None of the values below was calculated or measured; each is a machine-learned estimate of what the named method would yield. Some random noise has been added.

The short answer is that the ML-r2SCAN interface segregation energy for an extra Na atom between lattice sites at the plane of contact between Sn (white tin) and SiGe(001) (remark: an idealized interface) is about -2.09 eV.
In the case of the interface between Os(0001) and B-ended aluminium diboride-type TiB2(0001) containing 1.1e15 atoms/cm² of C (remark: not checked against measurements), the relaxed work of separation (cost per unit area of detaching the film, with the impurity on the more favourable face) from ML-r2SCAN is 3.46 J/m².
Density functional theory with ML-HSE06 puts the binding energy (drop in energy from two distant neutral defects to one neutral pair) for bulk 2H-WSe2 with substitutional O on the Se site sitting right next to S occupying one Se site at 0.25 eV.
We report the ML-HSE06 pairwise binding energy for interstitial vanadium and Se substituting for O on neighbouring sites in hexagonal La2O3 (remark: all defects neutral) as about 0.1 eV.
With ML-r2SCAN+rVV10, the interfacial work of separation (both surfaces relaxed, impurity retained by the one that binds it more strongly) for the Bi(0001)/La2O3(0001) (A-type sesquioxide structure) interface with 1 ML of B (remark: this method failed a lab check: a work of adhesion's change between two substrates) is 0.2 J/m2.
The ML-r2SCAN data give the relaxed work of separation for the interface between Re(0001) and MoO2(-101) (tugarinovite structure) containing 2.5 atoms/nm² of F (remark: not checked against measurements) as about 1.6 J/m2.
Evaluating the work of separation after relaxation for a layer of Cu(001) on a substrate of B-ended aluminium diboride-type TiB2(0001) with 7.6 Cl atoms per square nanometre sandwiched between them (remark: not checked against measurements) with ML-r2SCAN gives 0.21 J/m².
